Task: estimate the ML-r2SCAN+rVV10 with HSE06 band edges result for monolayer GeSe on IrTe2 (remark: this method failed a lab check).
Answer: n-type barrier height 1.53 eV

Q: What does ML-r2SCAN+rVV10 with HSE06 band edges give for the Ir(100)/1L SnS contact (remark: this method failed a lab check)?
A: The n-type barrier height is 0.80 eV.